## Cs2SnCl6(100) with a Pt(100) overlayer
ML-r²SCAN+rVV10 with HSE06 band edges results
remark: this method failed a lab check
electron barrier: 1.2 eV

## RbNdS2(0001) with a Ta(111) overlayer
ML-r²SCAN+rVV10 with HSE06 band edges results
remark: this method failed a lab check; 4f levels left out
electron barrier: 2.8 eV

## Fm-3m TaN(100) on I41/amd ZrSiO4(110), fit 2
ML-r²SCAN+rVV10 with HSE06 band edges results
remark: this method failed a lab check
electron barrier: 1.2 eV

## BAsO4(100) with a HfSiS(001) overlayer
ML-r²SCAN+rVV10 with HSE06 band edges results
remark: this method failed a lab check
electron barrier: 0.4 eV

## GaAs(100) with a NbP(001) overlayer
ML-r²SCAN+rVV10 with HSE06 band edges results
remark: this method failed a lab check
electron barrier: 1.0 eV

## InGaO3(10-12) with a cubic NbN(100) overlayer
ML-r²SCAN+rVV10 with HSE06 band edges results
remark: this method failed a lab check
electron barrier: -0.3 eV

## P63/mmc AuSn(10-11) on Fd-3m Lu2Sn2O7(110)
ML-r²SCAN+rVV10 with HSE06 band edges results
remark: this method failed a lab check
electron barrier: 1.3 eV

## CaSb2O6(10-11) with an Al(100) overlayer
ML-r²SCAN+rVV10 with HSE06 band edges results
remark: this method failed a lab check
electron barrier: 0.2 eV

## cubic ZnS(100) with a MoB2(01-12) overlayer, fit 2
ML-r²SCAN+rVV10 with HSE06 band edges results
remark: this method failed a lab check
electron barrier: 1.7 eV

## ZnF2(110) with a MoC(11-20) overlayer, fit 4
ML-r²SCAN+rVV10 with HSE06 band edges results
remark: this method failed a lab check
electron barrier: 1.4 eV

## Pm-3m ScPt3(100) on P42/mmc PtS(112)
ML-r²SCAN+rVV10 with HSE06 band edges results
remark: this method failed a lab check
electron barrier: 0.7 eV

## PbO(100) with a NbSe2(0001) overlayer
ML-r²SCAN+rVV10 with HSE06 band edges results
remark: this method failed a lab check
electron barrier: 2.5 eV

## ScAlN2(110) [wurtzite (10-10)] with a ZrTe3(001) overlayer
ML-r²SCAN+rVV10 with HSE06 band edges results
remark: this method failed a lab check
electron barrier: 3.5 eV

## Pm-3m Pd3Sn(100) on C2/c ZnSiO3(110)
ML-r²SCAN+rVV10 with HSE06 band edges results
remark: this method failed a lab check
electron barrier: 2.1 eV

## MgAl2O4(110) with a HfSi(110) overlayer
ML-r²SCAN+rVV10 with HSE06 band edges results
remark: this method failed a lab check
electron barrier: 3.0 eV

## ZnPdF6(01-12) with an Al(100) overlayer
ML-r²SCAN+rVV10 with HSE06 band edges results
remark: this method failed a lab check
electron barrier: 0.7 eV

## AlN(11-20) with a Pd3S(001) overlayer
ML-r²SCAN+rVV10 with HSE06 band edges results
remark: this method failed a lab check
electron barrier: 3.4 eV

## Si2N2O(110) with a LaCu2(10-10) overlayer
ML-r²SCAN+rVV10 with HSE06 band edges results
remark: this method failed a lab check
electron barrier: 3.6 eV

## rhombohedral GeTe(11-20) with a Cu(110) overlayer
ML-r²SCAN+rVV10 with HSE06 band edges results
remark: this method failed a lab check
electron barrier: 0.6 eV

## CaMg2N2(10-11) with a ZrTe2(0001) overlayer
ML-r²SCAN+rVV10 with HSE06 band edges results
remark: this method failed a lab check
electron barrier: 2.8 eV

## Sr2In2O5(100) with an In(110) overlayer
ML-r²SCAN+rVV10 with HSE06 band edges results
remark: this method failed a lab check
electron barrier: 0.6 eV

## TiO2(110) (P42/mnm) with a CoGe2(111) overlayer
ML-r²SCAN+rVV10 with HSE06 band edges results
remark: this method failed a lab check
electron barrier: 0.5 eV

## SrMg2As2(0001) with a SrGa4(101) overlayer
ML-r²SCAN+rVV10 with HSE06 band edges results
remark: this method failed a lab check
electron barrier: 0.8 eV

## ZnAl2O4(110) with a MnPt(110) overlayer
ML-r²SCAN+rVV10 with HSE06 band edges results
remark: this method failed a lab check
electron barrier: 2.8 eV

## monoclinic Al2O3(100) with a Nb4O5(100) overlayer
ML-r²SCAN+rVV10 with HSE06 band edges results
remark: this method failed a lab check
electron barrier: 2.3 eV

## Pm-3m Sc3InN(100) on F-43m SiC(110)
ML-r²SCAN+rVV10 with HSE06 band edges results
remark: this method failed a lab check
electron barrier: 0.6 eV

## trigonal La2O3(0001) with a Ti3SiC2(10-12) overlayer
ML-r²SCAN+rVV10 with HSE06 band edges results
remark: this method failed a lab check
electron barrier: 1.3 eV

## ZnGeAs2(110) with a Ti3InN(110) overlayer
ML-r²SCAN+rVV10 with HSE06 band edges results
remark: this method failed a lab check
electron barrier: 0.7 eV

## tetragonal HfO2(100) with an YPd3(100) overlayer
ML-r²SCAN+rVV10 with HSE06 band edges results
remark: this method failed a lab check
electron barrier: 2.1 eV

## BaI2(100) with a Pt(100) overlayer
ML-r²SCAN+rVV10 with HSE06 band edges results
remark: this method failed a lab check
electron barrier: 2.1 eV

## PbZrO3(011) with a NiAl(110) overlayer
ML-r²SCAN+rVV10 with HSE06 band edges results
remark: this method failed a lab check
electron barrier: 1.1 eV

## HgF2(111) with a Ta2C(0001) overlayer
ML-r²SCAN+rVV10 with HSE06 band edges results
remark: this method failed a lab check
electron barrier: -0.2 eV